This document contains no calculations or measurements, only machine-learned estimates of what each named method would give. Some random noise has been added.

Next is a layer of Cu(111) on a substrate of Al-ended Nb2AlC(0001) (211 MAX structure) with H at an areal density of 9.4 nm^-2 sandwiched between them (remark: this method has passed no lab check, and failed one on pairs that react), where ML-estimated r2SCAN+rVV10 puts the film-substrate work of separation (including relaxation, with the impurity remaining on the surface where it is more stable) at 2.1 J/m2.
Within ML-estimated r2SCAN, the relaxed work of separation for La(111) on CaF2(110) (fluorite structure) with B at an areal density of 3.2 nm^-2 trapped beneath the film (remark: not checked against measurements) comes to 0.76 J/m².
Note that the ML-estimated r2SCAN+rVV10 relaxed separation work (lower of the values for leaving the impurity on the film or on the substrate) for an interface holding 4.7 O atoms per square nanometre between Ag(111) and Al-ended 211 MAX-type Ti2AlC(0001) (remark: this method has passed no lab check, and failed one on pairs that react) is about 1.85 J/m2.
If you need the relaxed work of separation (impurity left on the energetically preferred surface) for CoAl(110) on FeB-type ZrSi(111) with 6.0e14 C atoms per square centimetre between them (remark: not checked against measurements), ML-estimated r2SCAN gives 3.07 J/m2.
The predicted work of separation (relaxed, with the impurity staying on whichever surface gives the lower energy) for Ni(001) on HfO2(001) (baddeleyite structure) with 9.5 atoms of O per square nanometre trapped beneath the film (remark: this method failed a lab check: a work of adhesion's change between two substrates), using ML-estimated r2SCAN+rVV10, is 1.3 J/m².
